The (10-11) surface of LiY2ZrON3 (R3m) was studied in ML-r²SCAN+rVV10, where its surface energy σ equals 1.56 J m-2. BaFe3In9 (C2/m) was studied in ML-r2SCAN, where its modulus of elasticity in shear equals 29.0 GPa.